Properties predicted by machine learning for possibly hypothetical materials (not calculations):

Task: estimate the ML model of a dielectric-dependent hybrid with spin–orbit coupling result for the KNbO3/PbHfO3 heterojunction, coherently strained to (001)-oriented BiSc0.25In0.75O3 (remark: this method failed a lab check).
Answer: electron barrier from the first layer into the second 1.21 eV

Task: estimate the ML model of a dielectric-dependent hybrid with spin–orbit coupling result for the SrxCa1−xHfO3 (x = 0.5)/BaZrO3 heterojunction, coherently strained to (001)-oriented Ba0.5Pb0.5Zr0.5Sn0.5O3 (remark: this method failed a lab check).
Answer: electron barrier from the first layer into the second -1.07 eV

Task: estimate the ML model of a dielectric-dependent hybrid with spin–orbit coupling result for the BaZrO3/SrSnO3 heterojunction, coherently strained to (001)-oriented PbSnO3 (remark: this method failed a lab check).
Answer: electron barrier from the first layer into the second -1.34 eV

Task: estimate the ML model of a dielectric-dependent hybrid with spin–orbit coupling result for PbZr0.25Ti0.75O3/LaAl0.5Sc0.5O3 on SrZr0.5Sn0.5O3(001) (remark: this method failed a lab check).
Answer: electron barrier from the first layer into the second 2.75 eV

Q: What does an ML model of a dielectric-dependent hybrid with spin–orbit coupling give for the KNbxSb1−xO3 (x = 0.75)/SrTiO3 heterojunction, coherently strained to (001)-oriented AgNbO3 (remark: this method failed a lab check)?
A: The electron barrier from the first layer into the second is 0.70 eV.

Q: What does an ML model of a dielectric-dependent hybrid with spin–orbit coupling give for the SrZrxTi1−xO3 (x = 0.75)/KNbO3 heterojunction, coherently strained to (001)-oriented PbTiO3 (remark: this method failed a lab check)?
A: The electron barrier from the first layer into the second is -1.64 eV.

Task: estimate the ML model of a dielectric-dependent hybrid with spin–orbit coupling result for the PbHfO3/BaHfxSn1−xO3 (x = 0.5) heterojunction, coherently strained to (001)-oriented Ba0.5Pb0.5Hf0.5Ti0.5O3 (remark: this method failed a lab check).
Answer: electron barrier from the first layer into the second 2.18 eV

Q: What does an ML model of a dielectric-dependent hybrid with spin–orbit coupling give for AgNbO3/LaScO3 on Ba0.5Pb0.5TiO3(001) (remark: this method failed a lab check)?
A: The electron barrier from the first layer into the second is 3.20 eV.

Task: estimate the ML model of a dielectric-dependent hybrid with spin–orbit coupling result for the β-(AlxSc1−x)2O3 (x = 0.125)/β-AlGaO3 heterojunction, coherently strained to (010)-oriented β-In0.25Ga1.75O3 (remark: this method failed a lab check).
Answer: electron barrier from the first layer into the second -0.40 eV

Q: What does an ML model of a dielectric-dependent hybrid with spin–orbit coupling give for SrZr0.25Sn0.75O3/Sr0.5Pb0.5ZrO3 on SrHfO3(001) (remark: this method failed a lab check)?
A: The electron barrier from the first layer into the second is 0.43 eV.

Q: What does an ML model of a dielectric-dependent hybrid with spin–orbit coupling give for the β-AlInxGa1−xO3 (x = 0.5)/β-AlGaO3 heterojunction, coherently strained to (−201)-oriented β-Al0.25In0.25Ga1.5O3 (remark: this method failed a lab check)?
A: The electron barrier from the first layer into the second is 0.43 eV.

Q: What does an ML model of a dielectric-dependent hybrid with spin–orbit coupling give for Ba0.5Ca0.5HfO3/SrSn0.75Ti0.25O3 on Ba0.5Pb0.5TiO3(001) (remark: this method failed a lab check)?
A: The electron barrier from the first layer into the second is -0.68 eV.

Q: What does an ML model of a dielectric-dependent hybrid with spin–orbit coupling give for the BaxCa1−xTiO3 (x = 0.5)/BiScO3 heterojunction, coherently strained to (001)-oriented GaScO3 (remark: this method failed a lab check)?
A: The electron barrier from the first layer into the second is 0.98 eV.

Task: estimate the ML model of a dielectric-dependent hybrid with spin–orbit coupling result for the β-Al1.25In0.25Ga0.5O3/β-(AlxGa1−x)2O3 (x = 0.25) heterojunction, coherently strained to (010)-oriented β-Al0.75Ga1.25O3 (remark: this method failed a lab check).
Answer: electron barrier from the first layer into the second -0.23 eV

Task: estimate the ML model of a dielectric-dependent hybrid with spin–orbit coupling result for the β-(AlxGa1−x)2O3 (x = 0.625)/β-(AlxGa1−x)2O3 (x = 0.25) heterojunction, coherently strained to (−201)-oriented β-Ga2O3 (remark: this method failed a lab check).
Answer: electron barrier from the first layer into the second -0.70 eV

Task: estimate the ML model of a dielectric-dependent hybrid with spin–orbit coupling result for the LaxBi1−xScO3 (x = 0.5)/SrxPb1−xTiO3 (x = 0.5) heterojunction, coherently strained to (001)-oriented BaSn0.75Ge0.25O3 (remark: this method failed a lab check).
Answer: electron barrier from the first layer into the second -1.12 eV

Task: estimate the ML model of a dielectric-dependent hybrid with spin–orbit coupling result for the β-(AlxGa1−x)2O3 (x = 0.25)/β-(AlxGa1−x)2O3 (x = 0.625) heterojunction, coherently strained to (−201)-oriented β-Al1.25In0.5Ga0.25O3 (remark: this method failed a lab check).
Answer: electron barrier from the first layer into the second 0.68 eV

Task: estimate the ML model of a dielectric-dependent hybrid with spin–orbit coupling result for the β-(AlxGa1−x)2O3 (x = 0.625)/β-AlxIn1−xGaO3 (x = 0.75) heterojunction, coherently strained to (001)-oriented β-Al0.5Ga1.5O3 (remark: this method failed a lab check).
Answer: electron barrier from the first layer into the second -0.72 eV

Q: What does an ML model of a dielectric-dependent hybrid with spin–orbit coupling give for SrHf0.75Ti0.25O3/La0.5Y0.5ScO3 on KTaO3(001) (remark: this method failed a lab check)?
A: The electron barrier from the first layer into the second is 1.65 eV.

Task: estimate the ML model of a dielectric-dependent hybrid with spin–orbit coupling result for the KTaxNb1−xO3 (x = 0.5)/SrHfO3 heterojunction, coherently strained to (001)-oriented LaLuO3 (remark: this method failed a lab check).
Answer: electron barrier from the first layer into the second 2.81 eV

Task: estimate the ML model of a dielectric-dependent hybrid with spin–orbit coupling result for the BiGaO3/PbHfO3 heterojunction, coherently strained to (001)-oriented KNbO3 (remark: this method failed a lab check).
Answer: electron barrier from the first layer into the second -0.02 eV

Q: What does an ML model of a dielectric-dependent hybrid with spin–orbit coupling give for Y0.5Bi0.5ScO3/K0.5Ag0.5Ta0.75Nb0.25O3 on SrSnO3(001) (remark: this method failed a lab check)?
A: The electron barrier from the first layer into the second is -1.47 eV.

Task: estimate the ML model of a dielectric-dependent hybrid with spin–orbit coupling result for the Ba0.5Sr0.5Ti0.5Ge0.5O3/NaxAg1−xTaO3 (x = 0.5) heterojunction, coherently strained to (001)-oriented NdScO3 (remark: this method failed a lab check).
Answer: electron barrier from the first layer into the second -0.51 eV

Task: estimate the ML model of a dielectric-dependent hybrid with spin–orbit coupling result for BaHf0.5Ge0.5O3/Ba0.5Ca0.5TiO3 on GdScO3(001) (remark: this method failed a lab check).
Answer: electron barrier from the first layer into the second -2.61 eV

Task: estimate the ML model of a dielectric-dependent hybrid with spin–orbit coupling result for NaSbO3/PbTi0.75Ge0.25O3 on LaAlO3(001) (remark: this method failed a lab check).
Answer: electron barrier from the first layer into the second 0.69 eV

Task: estimate the ML model of a dielectric-dependent hybrid with spin–orbit coupling result for the PbZrxGe1−xO3 (x = 0.25)/PbTiO3 heterojunction, coherently strained to (001)-oriented AgTaO3 (remark: this method failed a lab check).
Answer: electron barrier from the first layer into the second -0.42 eV

Task: estimate the ML model of a dielectric-dependent hybrid with spin–orbit coupling result for the CaSnO3/La0.5Y0.5Al0.75Lu0.25O3 heterojunction, coherently strained to (001)-oriented BiScO3 (remark: this method failed a lab check).
Answer: electron barrier from the first layer into the second 2.86 eV

Task: estimate the ML model of a dielectric-dependent hybrid with spin–orbit coupling result for β-Al0.25In0.25Ga1.5O3/β-Al0.5In0.5GaO3 on β-Al0.5Ga1.5O3(010) (remark: this method failed a lab check).
Answer: electron barrier from the first layer into the second -0.13 eV

Q: What does an ML model of a dielectric-dependent hybrid with spin–orbit coupling give for the SrxPb1−xHfO3 (x = 0.5)/KNbO3 heterojunction, coherently strained to (001)-oriented PbSnO3 (remark: this method failed a lab check)?
A: The electron barrier from the first layer into the second is -2.07 eV.

Q: What does an ML model of a dielectric-dependent hybrid with spin–orbit coupling give for the NaSbO3/Sr0.5Ca0.5Hf0.25Sn0.75O3 heterojunction, coherently strained to (001)-oriented BiAl0.75Sc0.25O3 (remark: this method failed a lab check)?
A: The electron barrier from the first layer into the second is 2.32 eV.

Task: estimate the ML model of a dielectric-dependent hybrid with spin–orbit coupling result for the β-BiScO3/β-(AlxGa1−x)2O3 (x = 0.625) heterojunction, coherently strained to (010)-oriented β-Al0.5In0.25Ga1.25O3 (remark: this method failed a lab check).
Answer: electron barrier from the first layer into the second 1.50 eV

Task: estimate the ML model of a dielectric-dependent hybrid with spin–orbit coupling result for the β-(AlxGa1−x)2O3 (x = 0.75)/β-Ga2O3 heterojunction, coherently strained to (001)-oriented β-Ga2O3 (remark: this method failed a lab check).
Answer: electron barrier from the first layer into the second -1.27 eV